Estimates for ideal, clean interfaces

With ML-estimated r²SCAN+rVV10, we obtain for Pt3Sn(111) on Ti-ended Ti3AlC2(0001) (312 MAX structure) (remark: this method has passed no lab check, and failed one on pairs that react) an ideal work of separation of 4.98 J/m².
With ML-estimated r²SCAN+rVV10, we obtain for F-43m BeSe(111)A on P-3m1 MgCl2(0001) an ideal work of separation of 0.25 J/m².
With ML-estimated r²SCAN+rVV10, we obtain for Fm-3m Yb(111) on P63/mmc Mg(10-11) an ideal work of separation of 1.45 J/m².
With ML-estimated r²SCAN+rVV10, we obtain for tetragonal Mn3Ga(001)/bcc Na(100) an ideal work of separation of 1.1 J/m².
Calculations on orthorhombic YGe(111)/fcc Cu(100) with ML-estimated r²SCAN+rVV10 yield an ideal work of separation of 2.39 J/m².
Calculations on cubic FeRh(100)/spinel ZnRh2O4(100) with ML-estimated r²SCAN+rVV10 (remark: this method failed a lab check: work of separation) yield an ideal work of separation of 4.61 J/m².
Calculations on orthorhombic PdGe(101)/orthorhombic Sr2Sn(001) with ML-estimated r²SCAN+rVV10 (remark: this method failed a lab check: work of separation) yield an ideal work of separation of 1.73 J/m².
With ML-estimated r²SCAN+rVV10, we obtain for kagome CoSn(20-21)/cubic ZrRu(100) an ideal work of separation of 3.39 J/m².